Cu16Al35Zr5Sr8(10-2) surface (space group No. 10); ML-r2SCAN; work function Φ: 3.7 eV
CaF2 (space group No. 205); ML-r2SCAN and HSE06; ion-clamped dielectric constant: 2.2
Ba0.5Sr0.5Hf0.5Sn0.5O3/LaScO3 on SrZrO3(001); an ML model of a dielectric-dependent hybrid+SOC (remark: this method failed a lab check); conduction band offset E_c(LaScO3) − E_c(Ba0.5Sr0.5Hf0.5Sn0.5O3): 0.0 eV
CsGe (space group No. 40), T/K = 300; ML-r2SCAN; isotopically pure lattice thermal conductivity: 0.28 W/m·K
CrAlPtSe4 (space group No. 156); ML-r2SCAN+rVV10; shear modulus: 23 GPa
Ho2S3 (space group P-3m1); ML-r2SCAN; m_h: 0.7 m_e
Mg5Ce2N6 (space group No. 43); ML-r2SCAN+rVV10; formation energy: -1.1 eV atom⁻¹
Al3LaTe6 (space group No. 2); ML-r2SCAN; ε_∞ (r2SCAN): 7.0
Cu3Zr3Y3Si2 (space group No. 162); ML-PBEsol+SOC; resistivity ρ at 300 K: 144 μΩ·cm
Ga2Zn (space group No. 141); ML-r2SCAN; formation energy: 0.1 eV atom⁻¹
Si3N4 (space group No. 227), point defect I_N, under the most favorable growth conditions for the defect; ML-r2SCAN with HSE06 band edges (remark: further charges may be stable); formation energy (E_F = E_g/2): 7.4 eV
Zr2Hf2Si3 (space group No. 191); ML-r2SCAN; formation energy: -0.9 eV atom⁻¹
Ti4Mn2BN (space group P-3m1); ML-r2SCAN; unscreened plasma frequency: 2.5 eV
RbNbO5AsCl (space group No. 129); ML-r2SCAN; shear modulus: 24 GPa
Y0.9Ca0.1O1.45 on top of ML molybdenum ditelluride; ML-r2SCAN with hybrid band edges (remark: a learned potential made the glass; this method failed a lab check); conduction band offset (CBO, Y0.9Ca0.1O1.45 relative to MoTe2): 2.8 eV
GaTeCl (space group No. 58); ML-HSE06; predicted electronic band gap: 3.1 eV